Every entry in this file is a machine-learned estimate of what the listed functional would return, not a calculated or measured result. Some random noise has been added.

The entry for a film of Bi(0001) on BiOCl(001) (matlockite structure) with N impurities at 5.0e14 cm⁻² at the interface (remark: not checked against measurements) records the surrogate r2SCAN relaxed work of separation (impurity left on the energetically preferred surface) as 0.03 J/m².
With surrogate r2SCAN+rVV10, the relaxed separation work for the Pd(111)-on-MgAl2O4(001) (spinel structure) interface carrying 3.1 atoms of Al per square nanometre (remark: this method failed a lab check: a work of adhesion's change between two substrates) is 1.54 J/m².
Surrogate r2SCAN+rVV10 predicts the relaxed film-substrate work of separation for C-ended ζ-Fe2N-type W2C(110) covered first with H at a dose of 9.2e14 cm^-2 and then with K(110) (remark: this method has passed no lab check, and failed one on pairs that react) to be 1.7 J/m².
System: an interface holding 7.4 S atoms per square nanometre between Ta(110) and HfO2(101) (tetragonal zirconia structure) (remark: not checked against measurements); functional: surrogate r2SCAN; work of separation (relaxed separated slabs minus the joined interface, per unit area, with the impurity on its preferred side): 0.67 J/m2.
The surrogate r2SCAN prediction for the relaxed adhesion energy (work per area to split the interface, minimized over which surface keeps the impurity) of TiC(001) (rock salt structure) coated with RuAl(110), with N at 1/3 monolayer coverage at the boundary (remark: not checked against measurements) is 2.6 J/m2.
Q: What is the surrogate r2SCAN work of separation (relaxed separated slabs minus the joined interface, per unit area, with the impurity on its preferred side) for Os(0001) on Ni2Si(210) (Co2Si structure) with 12.1 atoms/nm² of S between them (remark: not checked against measurements)? A: 1.62 J/m2.
When Ir(111) bonded to ReB2(10-10) (rhenium diboride structure) with a sheet density of 4.6e14 Si atoms per cm² in between (remark: this method has passed no lab check, and failed one on pairs that react) is treated with surrogate r2SCAN+rVV10, the separation energy per unit area (after relaxation, impurity kept on the side that minimizes the energy) is 3.7 J/m2.
Note that the surrogate r2SCAN+rVV10 interfacial work of separation (both surfaces relaxed, impurity retained by the one that binds it more strongly) for Ru(0001) on B-ended ScB2(11-21) (aluminium diboride structure) with 9.5 atoms of O per square nanometre trapped beneath the film (remark: this method has passed no lab check, and failed one on pairs that react) is about 1.3 J/m².
Going by surrogate r2SCAN, the relaxed separation work (lower of the values for leaving the impurity on the film or on the substrate) for Mo(110) on NbB(111) (CrB structure) with C at a coverage of 1/2 ML trapped beneath the film (remark: not checked against measurements) should be about 4.2 J/m².
For the interface between Fe(110) and NaCl(110) (rock salt structure) containing 6.1 S atoms per square nanometre (remark: not checked against measurements), the surrogate r2SCAN impurity-modified work of separation is 0.08 J/m2.
Within surrogate r2SCAN, the work of separation (relaxed separated slabs minus the joined interface, per unit area, with the impurity on its preferred side) for the Ru(0001)/baddeleyite-type HfO2(-111) interface with N at a coverage of 0.29 ML (remark: not checked against measurements) comes to 1.0 J/m².
As for the Ir(111)/PtCoO2(11-20) (delafossite structure) junction incorporating P impurities at 4.3e14 cm⁻² (remark: this method has passed no lab check, and failed one on pairs that react), the interfacial work of separation with surrogate r2SCAN+rVV10 comes out at about 1.69 J/m2.
